Please note that all values here are machine-learned estimates of the indicated method's results, not actual calculations or measurements. Some random noise has been added.

In surrogate HSE06, the association energy (energy released on pairing) for neutral pair from neutral constituents associated with the Ca(Ge)–Fe(Ge) center in zinc blende Si₀.₅Ge₀.₅ (an ordered alloy) is about 1.05 eV.
The surrogate HSE06 number for the association energy (neutral pair from neutral constituents, energy released on pairing) of substitutional Y next to substitutional Hf in α-Ge is 2.12 eV.
The surrogate r2SCAN number for the minimum segregation energy (interface minus semiconductor interior, at the most favourable site) of one manganese atom in an interstitial position at the interface that SiGe (110) forms with Zr₂Si (relaxed from COD 2310931) (remark: an idealized interface) is -1.61 eV.
When the Co-Sb pair (Co_Ge–Sb_Ge) in zinc blende Si0.5Ge0.5 (ordered alloy structure) is treated with surrogate HSE06, the pair binding energy for neutral defects (> 0 is attractive) is 1.52 eV.
Entry for the (Pd_i + V_Zn) complex in zinc telluride ZnTe: surrogate HSE06 E_bind for neutral defects (isolated defects minus complex) = about 2.9 eV.
Within the surrogate r2SCAN approximation, the solute segregation energy (energy with the dopant at its preferred interface site less that with it in the semiconductor) for WB on Si (001) with magnesium occupying one Si site at the interface (remark: an idealized interface) takes the value about -4.0 eV.
As for a Ru substitutional on Al complexed with a Cu interstitial in corundum (Al₂O₃), the binding energy (positive if they attract) (between neutral defects) with surrogate HSE06 comes out at 1.7 eV.
